I4/mmm TiAl3(112) on Pm-3n V3Sb(111) | ML-r2SCAN+rVV10 (remark: this method failed a lab check) | work of separation: 3.74 J m⁻²
orthorhombic AlGaN2(010) [wurtzite (10-10)] deposited on cubic Li2AgSb(110), lattice match 2 | ML-r2SCAN+rVV10 (remark: this method failed a lab check) | work of separation: 1.32 J m⁻²
hexagonal CdSe(10-10) deposited on α-GaGeTe(0001) | ML-r2SCAN+rVV10 (remark: this method failed a lab check) | work of separation: 0.24 J m⁻²
Fm-3m Co(100) on Pnma Sr3SiO(100) | ML-r2SCAN+rVV10 (remark: this method failed a lab check) | work of separation: 1.37 J m⁻²
I4/mmm In(001) on Fm-3m NaCl(100) | ML-r2SCAN+rVV10 (remark: this method failed a lab check) | work of separation: 0.25 J m⁻²
fcc Au(111) deposited on trigonal HfSe2(0001) | ML-r2SCAN+rVV10 (remark: this method failed a lab check) | work of separation: 0.60 J m⁻²
orthorhombic P(010) deposited on hexagonal Ru7B3(10-10) | ML-r2SCAN+rVV10 (remark: this method failed a lab check) | work of separation: 2.86 J m⁻²
cubic ScNiSb(110) deposited on orthorhombic perovskite NaMgF3(001) | ML-r2SCAN+rVV10 (remark: this method failed a lab check) | work of separation: 1.02 J m⁻²